A fitted model's guesses for real and hypothetical materials.

At the ML-HSE06 level, ZnHg2Cs2GeSe6 in C2/c shows a predicted band gap of 2.06 eV.

At the ML-r2SCAN level, WIn3O7 in C2221 shows a predicted band gap of 0.00 eV.

According to ML-HSE06, CaPF7 in P-1 has an electronic permittivity of 1.94.

At the ML-r2SCAN+rVV10 level, silicon carbide (110) [F-43m]/tetragonal InGaSb2(112) [zincblende (110)] (remark: this method failed a lab check) shows a work of separation of 1.67 J/m².

At the ML model of the study of adsorption in HSE06 (starting from r2SCAN's structures) level, VO5P(310) in C2 shows an adsorption energy of O by HSE06 of 3.20 eV.

At the ML-HSE06 level, Ba3P3O10Cl in Pca21 shows a predicted band gap of 7.06 eV.

According to ML-r2SCAN+rVV10, K5RbO3 in C2/m has an electron effective mass of 0.44 electron masses.

According to ML-r2SCAN with HSE06's shift, Si0.47Al0.33B0.15La0.05Ox glass (remark: a learned potential made the glass; this method failed a lab check) has a predicted Tauc gap of 6.77 eV.

At the ML-r2SCAN+U level, MoBa3O6(010) in P21/c (from the bulk band edges) shows an ionization energy of 5.46 eV.

At the ML-r2SCAN+rVV10 with HSE06 band edges level, a gold(110) contact to 1L-antimonene (remark: this method failed a lab check) shows an electron barrier of 0.73 eV.

At the ML-r2SCAN and r2SCAN+rVV10 level, Ba4AsPF14 in P3 shows a static dielectric constant of 10.4.

At the ML-HSE06 level, AgFe2V2YO9 in R3m shows a predicted band gap of 2.10 eV.

According to ML-r2SCAN, FeCuCo2Zr4 in Cm has a formation energy of -0.13 eV per atom.

According to ML-r2SCAN, a neutral Zn monovacancy in Au6FeZn4La8 in I4/mmm (Zn-rich conditions) has a formation energy of 0.77 eV.

According to ML-r2SCAN+rVV10, tetragonal tellurium dioxide (110)/λ-LaBO3(101) (remark: this method failed a lab check) has a work of separation of 0.98 J/m².

At the ML-r2SCAN+rVV10 level, Pd2O3 in C222 (remark: without LO-TO splitting) shows a highest zone-center phonon of 666 cm⁻¹.

At the ML-r2SCAN+rVV10 level, Si0.62Al0.26P0.12Ox glass (remark: a learned potential made the glass) shows a formation energy of -2.93 eV/atom.

According to ML-r2SCAN, CdMgO2 in P3m1 has a hole mass of 2.21 m_e.

According to ML-r2SCAN, BV3O9(010) in Cc has an ionization energy of 8.49 eV.

At the ML-r2SCAN+rVV10 with HSE06 band edges level, a niobium disulfide contact to 1L-SnS (remark: this method failed a lab check) shows an electron barrier of 1.88 eV.

At the ML-r2SCAN+rVV10 with HSE06 band edges level, a trigonal selenium(10-10)/tetragonal copper tungsten sulfide (001) stack shows a valence offset (film less substrate) of 1.03 eV.

According to ML-DD-RSH-CAM, a Na monovacancy in TmNaTe2 in R-3m (remark: further charges may be stable; 4f levels left out) has a transition level above valence band (+1/0) of 0.01 eV.

According to ML-r2SCAN, ZnAu2La5 in I4/mcm has a plasma frequency of 2.28 eV.

At the ML-r2SCAN+rVV10 level, amorphous Hf56Si30Zr14 oxide (remark: a learned potential made the glass) shows a density of 6.68 g/cm³.